Machine-learning estimates, not calculations

4H-carborundum, defect pair of a substitutional vanadium impurity at the Si site and a substitutional Na impurity at the Si site by ML-HSE06 => binding energy (positive if they attract) (Fermi level at the valence band's top) 0.35 eV
monoclinic gallia, defect pair of a substitutional Ni impurity at the Ga site and a substitutional C impurity at the O site by ML-HSE06 => binding energy (positive if they attract) (between neutral defects) 1.62 eV
indium monophosphide (InP), Au hopping between interstitial positions, charge state -1 by ML-r2SCAN => migration barrier 0.75 eV
monoclinic HfO2 in P21/c, Cu on Hf's site next to Sc on Hf's site by ML-HSE06 (remark: shallow levels aren't counted) => transition level below conduction band (+1/0) 5.16 eV
bixbyite In2O3 in Ia-3, Si on O's site next to interstitial H by ML-HSE06 (remark: shallow levels aren't counted) => transition level above valence band (+5/+3) 1.35 eV
elemental silicon (Si), defect pair of a substitutional Bi atom and a substitutional Be atom by ML-predicted HSE06 => binding energy (positive if they attract) (Fermi level at mid-gap) 1.23 eV
theta-Al2O3 in C2/m, vacancy of Al next to interstitial Ni by ML-predicted HSE06 => binding energy (positive if they attract) (v_Al(-3) + Ni_i(0) → v_Al–Ni_i(-3)) 1.11 eV
cubic scandium(III) oxide in Ia-3, cubic, defect pair of a H interstitial defect and a substitutional W impurity at the Sc site by ML-predicted HSE06 (remark: shallow levels aren't counted) => transition level above valence band (+2/+1) 2.89 eV